Properties predicted by machine learning for possibly hypothetical materials (not first-principles results).

Task: estimate the ML-r2SCAN+rVV10 result for SbBiTe3 (space group P2_1/m).
Answer: ΔE(VB1–VB2) 0.168 eV

Q: What does ML-DFT-r2SCAN give for SrIrB2O6 (space group R-3)?
A: The ΔE(VB1–VB2) is 0.117 eV.

Task: estimate the ML-DFT-r2SCAN result for NbNa7O6 (space group P-3).
Answer: ΔE(VB1–VB2) 0.000 eV

Task: estimate the ML-r2SCAN+rVV10 result for C10H10F2Te2O4 (space group P2_1).
Answer: ΔE(VB1–VB2) 0.009 eV

Task: estimate the ML-r2SCAN+rVV10 result for C11H16BrFNOPt (space group P-1).
Answer: ΔE(VB1–VB2) 0.125 eV

Q: What does ML-r2SCAN+rVV10 give for AcCaKBr6 (space group P-31c)?
A: The ΔE(VB1–VB2) is 0.000 eV.

Q: What does ML-DFT-r2SCAN give for PbP2O4 (space group P2_1/c)?
A: The ΔE(VB1–VB2) is 0.005 eV.

Task: estimate the ML-DFT-r2SCAN result for Ra2YO3Br (space group P4/nmm).
Answer: ΔE(VB1–VB2) 0.000 eV

Task: estimate the ML-r2SCAN+rVV10 result for (H3O)Br·H2O (space group P2_1/c).
Answer: ΔE(VB1–VB2) 0.001 eV

Task: estimate the ML-r2SCAN+rVV10 result for OsK2O5 (space group I2_13).
Answer: ΔE(VB1–VB2) 0.000 eV

Q: What does ML-r2SCAN+rVV10 give for SrAs2S4 (space group P1)?
A: The ΔE(VB1–VB2) is 0.296 eV.

Task: estimate the ML-DFT-r2SCAN result for ScSmSr2O5 (space group Cmc2_1).
Answer: ΔE(VB1–VB2) 0.003 eV